crystal	space group	case	method	remark	result
Ga6Cu4PdAu15	P-3m1	-	ML-r²SCAN	-	predicted bandgap 0.00 eV
MnCl2 (2L)	-	-	ML-r²SCAN+rVV10	this method failed a lab check	work of adhesion 0.188 J m-2
Hf2N2S	Immm	Sc on Hf's site	ML-r²SCAN with HSE06 band edges	further charges may be stable	charge-state transition level (+1/0) referenced to the VBM 0.03 eV
tetragonal CaO2(001) grown on cubic RbMnF3(100)	-	-	ML-r²SCAN+rVV10	this method failed a lab check	interfacial work of separation 0.69 J m-2